ML-r2SCAN+rVV10, quasi-harmonic to first order gives Bi₃O₂S₂F [Pbam] a r2SCAN-calculated average linear thermal expansivity at T = 300 K of 16 ppm/K. ML-DD-r2SCANH with spin-orbit coupling predicts that bismuth niobium oxide (Bi₄Nb₂O₁₁) [P1̄] has an estimated band gap of 3.9 eV. ML-r2SCAN+rVV10 with HSE06 band edges gives SnO monolayer supported on Mg(101̄0) (remark: this method failed a lab check) an n-type barrier height of 1.5 eV. ML-r2SCAN predicts that Tb deposited on ZnTe(110) has an interfacial energy of -2.2 J m⁻². ML-r2SCAN and r2SCAN+rVV10 predicts that Cu2HgSiTe3Se [Cm] has a low-frequency dielectric constant of 17. ML-r2SCAN predicts that a V₂AsB₆(303̄2) slab [P6/mmm] has a work function of 4.7 eV. ML-r2SCAN gives zirconium niobium phosphide (ZrNb₂P₃) [Immm] an intrinsic resistivity at 300 K of 35 uOhm cm. ML-r2SCAN predicts that Y₂O₃–ZnO glass (56.2 mol% Y₂O₃, 43.8 mol% ZnO) (remark: a learned potential made the glass) has an εs of 18. ML-r2SCAN gives U8VMo2Tc [P6mm] an intrinsic resistivity at 300 K of 110 uOhm cm. ML-r2SCAN with HSE06 band edges gives Cu on the Be site in potassium sodium beryllium oxide (K₂Na₄Be₂O₅) [P4₂/mnm] (remark: further charges may be stable) an acceptor level (0/1-) above Ev of 3.1 eV. ML-r2SCAN gives a (100)-oriented surface of neodymium nickel telluride (NdNiTe) [P2₁3] a work function of 3.3 eV. ML-r2SCAN gives the (301) surface of YCo2Si2 [P4/mbm] a work function of 3.9 eV.